Learned estimates of DFT results

With ML-DFT (r2SCAN), we obtain for a-SiO2 with a La3Cr metal gate (remark: a learned potential made the glass) a unrelaxed work of separation of 2.77 J/m².
With ML-DFT (r2SCAN), we obtain for a-HfSiO4 with a Sr3Hf metal gate, interfacial oxygen 4.5 nm⁻² (remark: a learned potential made the glass) a unrelaxed work of separation of 2.55 J/m².
With ML-DFT (r2SCAN), we obtain for a-Al2O3 with a crystalline Zr3Mo metal gate (remark: a learned potential made the glass) a unrelaxed work of separation of 3.84 J/m².
Calculations on a-SiO2 with a Cu3Mg metal gate with ML-DFT (r2SCAN) (remark: a learned potential made the glass) yield a unrelaxed work of separation of 1.12 J/m².
Calculations on a-Al2O3 with a Ga3Ag metal gate with ML-DFT (r2SCAN) (remark: a learned potential made the glass) yield a unrelaxed work of separation of 0.62 J/m².
With ML-DFT (r2SCAN), we obtain for CoPb on amorphous HfO2 with 4.5 O/nm² between them (remark: a learned potential made the glass) a unrelaxed work of separation of 1.66 J/m².
With ML-DFT (r2SCAN), we obtain for a-SiO2 with a VTi metal gate (remark: a learned potential made the glass) a unrelaxed work of separation of 3.17 J/m².
Calculations on a-HfSiO4 with a Co3Sb metal gate with ML-DFT (r2SCAN) (remark: a learned potential made the glass) yield a unrelaxed work of separation of 0.16 J/m².
With ML-DFT (r2SCAN), we obtain for a-HfSiO4 with a crystalline Mo3Ru metal gate, interfacial oxygen 7 nm⁻² (remark: a learned potential made the glass) a unrelaxed work of separation of 1.40 J/m².
With ML-DFT (r2SCAN), we obtain for a-HfO2 with a crystalline HfTa metal gate (remark: a learned potential made the glass) a unrelaxed work of separation of 3.74 J/m².
Calculations on a-SiO2 with an YTa metal gate with ML-DFT (r2SCAN) (remark: a learned potential made the glass) yield a unrelaxed work of separation of 2.93 J/m².
Calculations on a-HfSiO4 with a crystalline Ta3ZrC4 metal gate, interfacial oxygen 2 nm⁻² with ML-DFT (r2SCAN) (remark: a learned potential made the glass) yield a unrelaxed work of separation of 2.41 J/m².